Estimates, from a fitted model

For each compound: ML-estimated formation enthalpy [eV/atom]; ML-estimated Debye temperature [K]; ML-estimated atomic volume [Å³]; ML-estimated bulk modulus [gigapascals]
Eu$_{3}$MoCl$_{3}$O$_{6}$: -2.86, 299, 15.79, 90
Li6CdS4: -1.37, 411, 17.30, 42
BaGe2O5 (P-1): -2.36, 390, 13.94, 90
RuGeO$_{4}$: -1.51, 603, 10.03, 240
Ba0.92Zn0.08S: -2.30, 236, 30.9, 48
K2H2SeO5: -1.42, 268, 14.63, 23
ScRh$_{5}$: -0.33, 407, 15.10, 210
KGdCl$_{4}$: -2.53, 202, 27.4, 25
lithium hexafluoroferrate: -2.95, 500, 10.23, 56
Sb$_{5}$Sn$_{3}$: -0.07, 195, 29.0, 43
Ta$_{4}$Pb$_{3}$O$_{13}$: -2.56, 331, 13.87, 130
Sc$_{5}$Ir$_{3}$: -0.86, 261, 18.85, 140
C3N: 0.19, 520, 11.20, 40
Na$_{2}$BiO$_{4}$: -1.38, 295, 14.31, 52
WBe2: -0.25, 586, 10.35, 230
SrBi2O4: -1.82, 201, 18.19, 26